Task: estimate the ML-r²SCAN result for the Ti3Nb/a-Al2O3 interface (remark: a learned potential made the glass).
Answer: rigid work of separation 3.92 J m-2

Task: estimate the ML-r²SCAN result for crystalline Cr3Nb on amorphous ZrO2 with 2 O/nm² between them (remark: a learned potential made the glass).
Answer: rigid work of separation 3.45 J m-2

Task: estimate the ML-r²SCAN result for the crystalline Mo3Ru/a-HfO2 interface (remark: a learned potential made the glass).
Answer: rigid work of separation 2.66 J m-2

Q: What does ML-r²SCAN give for the crystalline Hf3AlN4/a-Al2O3 interface (remark: a learned potential made the glass)?
A: The rigid work of separation is 1.60 J m-2.

Q: What does ML-r²SCAN give for the MnTa/a-ZrO2 interface (remark: a learned potential made the glass)?
A: The rigid work of separation is 3.52 J m-2.

Q: What does ML-r²SCAN give for the crystalline Os3Ru/a-ZrO2 interface (remark: a learned potential made the glass)?
A: The rigid work of separation is 1.74 J m-2.

Task: estimate the ML-r²SCAN result for the La3Au/a-HfO2 interface (remark: a learned potential made the glass).
Answer: rigid work of separation 3.12 J m-2

Q: What does ML-r²SCAN give for the crystalline Au3V/a-Al2O3 interface, with 7 interfacial O atoms per nm² (remark: a learned potential made the glass)?
A: The rigid work of separation is 2.28 J m-2.